Surrogate-model predictions for materials that may not exist

a-Sn0.52Te0.36Zr0.12OxNy (N/(N+O) = 0.23) / ML-r²SCAN+rVV10 (remark: a learned potential made the glass) / density 5.98 g/cm³
P213 RuSi(110) on I-42d ZnSnSb2(101), fit 3 / ML-r²SCAN+rVV10 (remark: this method failed a lab check) / work of separation 1.85 J/m²